Surrogate-model predictions

compound; space group; system; method; remark; result
zircon-type ZrSiO4; -; calcium replacing silicon next to iron replacing silicon (Ca_{Si}–Fe_{Si}); surrogate HSE06; shallow levels aren't counted; (-/2-) level relative to the valence band maximum 2.13 eV
monoclinic zirconium oxide; -; tin replacing zirconium next to titanium replacing zirconium (Sn_{Zr}–Ti_{Zr}); estimated HSE06; shallow levels aren't counted; (+/0) level relative to the valence band maximum 0.45 eV
alpha-SnO; P4/nmm, tetragonal; complex formed by a F interstitial and Re replacing Sn; ML-predicted HSE06; shallow levels aren't counted; (+/0) level relative to the valence band maximum 0.5 eV
dicopper oxide; Pn-3m; iodine replacing oxygen next to magnesium replacing copper (I_{O}–Mg_{Cu}); estimated HSE06; shallow levels aren't counted; (2+/0) level relative to the valence band maximum 0.7 eV
α-calcium difluoride; -; cadmium replacing calcium next to manganese in an interstitial position (Cd_{Ca}–Mn_{i}); surrogate HSE06; shallow levels aren't counted; (2-/3-) level relative to the valence band maximum 9.31 eV
4H-carborundum; P63mc; chlorine replacing carbon next to scandium replacing silicon (Cl_{C}–Sc_{Si}); estimated HSE06; shallow levels aren't counted; (0/-) level relative to the valence band maximum 2.84 eV
c-boron monoarsenide; -; oxygen replacing arsenic next to silicon replacing boron (O_{As}–Si_{B}); ML-predicted HSE06; shallow levels aren't counted; (+/0) level relative to the valence band maximum 0.49 eV
wurtzite aluminium nitride; -; lutetium replacing aluminum next to manganese replacing aluminum (Lu_{Al}–Mn_{Al}); ML-estimated HSE06; shallow levels aren't counted; (0/-) level relative to the valence band maximum 2.41 eV
o-hafnium dioxide; Pca21; beryllium replacing hafnium next to tungsten replacing hafnium (Be_{Hf}–W_{Hf}); ML-estimated HSE06; shallow levels aren't counted; (2-/3-) level relative to the valence band maximum 5.1 eV
indium gallium zinc oxide; P2/m; aluminum replacing gallium next to barium replacing indium (Al_{Ga}–Ba_{In}), alloy in an ordered configuration; surrogate HSE06; shallow levels aren't counted; (+/0) level relative to the valence band maximum 0.48 eV
HfZrO4; Pc; Li on Zr's site next to P on Zr's site, an ordered alloy; ML-predicted HSE06; shallow levels aren't counted; (4-/6-) level relative to the valence band maximum 5.39 eV
α-quartz SiO2; P3221; F on O's site next to K on Si's site; ML-HSE06; shallow levels aren't counted; (-/2-) level relative to the valence band maximum 3.5 eV
hexagonal lanthanum(III) oxide; -; gallium replacing oxygen next to silicon replacing lanthanum (Ga_{O}–Si_{La}); ML-estimated HSE06; shallow levels aren't counted; (6+/4+) level relative to the valence band maximum 1.9 eV
ceria (cerium(IV) oxide); -; silicon replacing cerium next to copper in an interstitial position (Si_{Ce}–Cu_{i}); surrogate HSE06; shallow levels aren't counted; (0/-) level relative to the valence band maximum 3.27 eV
c-indium sesquioxide; -; lanthanum replacing indium next to silicon replacing oxygen (La_{In}–Si_{O}); ML-HSE06; shallow levels aren't counted; (4+/2+) level relative to the valence band maximum 1.88 eV
disilicon dinitride oxide; Cmc21; sulfur replacing oxygen next to carbon in an interstitial position (S_{O}–C_{i}); ML-predicted HSE06; shallow levels aren't counted; (2+/+) level relative to the valence band maximum 1.24 eV
rutile titania; -; germanium replacing titanium next to scandium replacing titanium (Ge_{Ti}–Sc_{Ti}); surrogate HSE06; shallow levels aren't counted; (+/0) level relative to the valence band maximum 0.34 eV
sapphire (aluminium oxide); -; nitrogen replacing oxygen next to scandium replacing aluminum (N_{O}–Sc_{Al}); ML-estimated HSE06; shallow levels aren't counted; (+/0) level relative to the valence band maximum 1.56 eV
beta-gallia; C2/m; arsenic replacing oxygen next to hafnium replacing gallium (As_{O}–Hf_{Ga}); ML-HSE06; shallow levels aren't counted; (+/0) level relative to the valence band maximum 2.15 eV
wurtzite gallium(III) nitride; -; yttrium replacing gallium next to cobalt in an interstitial position (Y_{Ga}–Co_{i}); ML-predicted HSE06; shallow levels aren't counted; (3+/2+) level relative to the valence band maximum 0.12 eV
wurtzite beryllia; -; lithium replacing beryllium next to sulfur replacing oxygen (Li_{Be}–S_{O}); ML-HSE06; shallow levels aren't counted; (3+/2+) level relative to the valence band maximum 0.37 eV
rhombohedral LaAlO3; R-3c; Cd on La's site next to Zn on Al's site; ML-estimated HSE06; shallow levels aren't counted; (0/-) level relative to the valence band maximum 0.81 eV
zinc-blende SiGe; F-43m; interstitial Co next to interstitial N, an ordered alloy; ML-predicted HSE06; shallow levels aren't counted; (+/0) level relative to the valence band maximum 0.06 eV
rutile stannic oxide; -; calcium replacing tin next to indium replacing tin (Ca_{Sn}–In_{Sn}); ML-predicted HSE06; shallow levels aren't counted; (+/0) level relative to the valence band maximum 0.37 eV